Rough figures, taken from calculations and perturbed at random

## polar orthorhombic hafnium oxide (#29), pair made of a missing oxygen atom and a silicon substitutional on hafnium
approximate HSE results
binding energy (positive if they attract) (between neutral defects): 1.14 eV